Estimated by a model fitted to DFT

Task: estimate the ML-estimated HSE result for a substitutional boron impurity at the silicon site complexed with interstitial nitrogen (B_{Si}–N_{i}) in 4H-SiC (P6_3mc).
Answer: binding energy (positive if they attract) (B_Si(0) + N_i(+1) → B_Si–N_i(+1)) 2.83 eV